Estimates, from a fitted model

Columns: ML-estimated static dielectric constant; ML-estimated melting point [K]; ML-estimated bulk modulus K [gigapascals]; ML-estimated formation enthalpy [eV/atom]; ML-estimated characteristic Debye temperature [K]
Mo2MnNiN6 14.9 1362 116 -0.20 430
Ba3NdTa3O12 32.0 2001 116 -3.37 360
AgV3S2O12 10.0 1017 61 -1.89 400
Nd3GdCa4O10 21.3 2195 119 -3.53 430
Al0.97In0.03N 9.3 2590 205 -1.58 900
La1.28Sc0.72O3 27.4 2493 148 -3.88 460
MnAl0.96Fe0.04F5 (space group Ama2) 6.5 1178 85 -3.44 490
Hf0.05Zr0.95SiO4 (space group I4_1/amd) 11.5 2190 230 -3.53 710
CaSi1.92Al0.16Ni0.0552Co0.8648O6 8.3 1672 122 -2.94 610
Cu0.6Sr0.4TiO3 146 1823 170 -2.78 550
TiSiO4 11.9 1677 173 -3.20 730
TaCeZrO6 31.2 2310 145 -3.59 420
BeAlGeO5H 7.1 1520 137 -2.52 710
Nb4Ba3GeTeO18 22.4 1615 94 -2.74 380
ZnBr 7.5 637 18.8 -0.95 160
Ca5As2Ta2O15 14.1 1814 95 -2.91 420
Mn2Ba2Rb2B4O13 9.0 1334 62 -2.58 350
Tb0.06Yb0.94CrO3 20.3 2399 196 -3.10 510
MgP2 (space group P2_1/c) 9.3 1282 51 -0.53 410
CsYF4 7.3 1190 42.5 -3.98 260
CeTeO3 16.9 1638 87 -2.55 320
YbGaO3 17.9 2213 192 -3.05 480
MoPb2O4.9S0.1 (space group C2/m) 26.3 1163 32.5 -1.65 200
Hf2.5Mn0.5O8Sn 21.2 2127 208 -3.09 480
LaBa3Sb3S12 14.9 1151 30.7 -1.25 220
NbTiNdO6 34.7 1992 139 -3.35 470
PbSn0.17Ti0.83O3 169 1325 80 -2.37 310
In2Mg3As2O11 8.9 1775 116 -2.23 480
P2S3Cl18 4.97 301 8.6 -0.51 160
MoMgCa2S6 12.3 1264 48.3 -1.46 310
Co1.8Mn0.2GeO4 10.7 1683 178 -1.67 500
Sr2BrAs 10.6 1694 31.8 -1.83 230